Estimates, from a fitted model

ML-estimated formation enthalpy per atom [eV/atom]
cesium sodium neodymium fluoride Cs2NaNdF6 is -3.57
K2SiAg8Se7 is -0.45
SrSeS4 (Pnma) is -0.83
Y2SO6 is -3.06
NaIn2NO3 (P21/c) is -1.41
GeCl2 is -0.91
cobalt nickel fluoride Co3NiF9 is -2.33
zinc germanide Zn2Ge (Pn-3m) is -0.02
cobalt oxide Co3O is -0.46
Ti-Al compound Ti5Al8 is -0.44
silver lithium sulfide Ag1.69Li0.11S is -0.18
molybdenum oxide Mo12O29 is -1.94
Sn2Au3 is -0.12
K-Co compound KCo is 0.23
Ti-Ni compound Ti3Ni5 is -0.40
ZnHN is -0.26